formula, symmetry, method, DOS at the Fermi level [per eV per atom]
In2AgGa, "P2_1/m, No. 11", ML-r2SCAN meta-GGA, 0.336
Mg2SiRh4Sb3, "P-4m2, No. 115", ML-r2SCAN meta-GGA, 0.408
SrNiBiAs, "P4/nmm, No. 129", ML-r2SCAN+rVV10, 0.64
Sr4SAuN2, "Amm2, No. 38", ML-r2SCAN meta-GGA, 0.161
ErNbC2, "R-3m, No. 166", ML-r2SCAN meta-GGA, 0.144
MnCoPdAl, "F-43m, No. 216", ML-r2SCAN meta-GGA, 0.222
V2Pt4NiSn3, "P-4m2, No. 115", ML-r2SCAN meta-GGA, 0.580
Cr5SeS5, "Pm, No. 6", ML-r2SCAN meta-GGA, 0.279